Estimates, from a fitted model

For each compound: ML-estimated formation enthalpy [eV per atom]; ML-estimated average atomic volume [Å³]
ThCo₂: -0.25 16.5
Li₂ThF₆: -3.89 11.9
plutonium disulfide: -1.86 21
plutonium monocarbide (space group Fm-3m, no. 225): -0.38 16.1